Estimates, from a fitted model

For each compound: ML-estimated band gap [eV]; ML-estimated polycrystalline bulk modulus [GPa]; ML-estimated Young modulus [GPa]
GaN₀.₂₅P₀.₇₅ (No. 186) 1.74, 102, 150
Cd₀.₃Mg₀.₇Se 3.22, 52, 43
NaHf₂(PO₄)₃ 6.39, 90, 120
TlZrMoS3 1.02, 43.1, 59
Cs₀.₇₅Na₂.₂₅SbSe₄ 2.01, 17.4, 18
PtAs₂S₇ 1.50, 25.6, 42
Ga0.95Al0.05As 1.48, 74, 110
AgRhTiS4 0.63, 93, 71
Sr₂InPO₆ 4.60, 147, 180
Nb₀.₉₅O₂W₀.₀₅ 0.56, 222, 240
In₃Te₃P 0.94, 30.8, 39
In₀.₈₅Al₀.₁₅GeAsSe 1.07, 38.5, 49
Sr₃Fe₂O₅Br₁.₇Cl₀.₃ 2.12, 76, 90
Gd₀.₆Sm₀.₄V₂BiO₈ 2.73, 107, 100
Fm-3m Pb0.82Sr0.18S 1.10, 52, 72
Ca(BiO₃)₂ 2.48, 89, 110
Hg₃AsSe₄Cl (No. 186) 2.15, 30.4, 35
Na₁.₉₈K₀.₀₂ZnGe₂Se₆ 2.37, 23.8, 31
Y0.5VAs0.5O4 2.75, 130, 150
Sr2EuNCl3 2.13, 41.5, 59
dipotassium diselenide 1.70, 18.3, 23
Al1.85Ga0.15Si2O7 8.08, 158, 200
InTbSe₂ 1.07, 40.1, 55
I4/mmm Li2HgS1.5Se0.5 2.07, 37.0, 47
BiCuOS₀.₄Se₀.₆ 0.90, 85, 90
CuGa₀.₅Sb₀.₅O₂ 2.01, 86, 90
Sc2H6S3O12 6.43, 35.3, 51
SrSO 2.64, 62, 79
Na₃SrMnN₃ (No. 148) 0.93, 55, 79
ClBr 2.50, 7.5, 12
LaSmO₃ 5.15, 136, 160
AgGaSeS 2.20, 58, 52